# Learned estimates of DFT results

* FeCu₂Ti₂ intermetallic (space group P6̄2m): ML-r²SCAN E_coh 4.50 eV per atom
* a-Si-N (38 at.% N, balance Si, 2.266 g/cc): ML-r2SCAN+rVV10 (remark: a learned potential made the glass; the potential biases the coordination) ⟨CN⟩ 3.5
* ordered CdTe₀.₅S₀.₅ (space group P4̄m2): ML-r²SCAN piezoelectric coefficient d_33 maximized over crystal orientation 5.1 pC/N
* barium manganese oxide (Ba₃MnO₅) (space group I4/mcm): ML-r2SCAN+rVV10 logarithmic volume derivative of the magnetic moment 0.13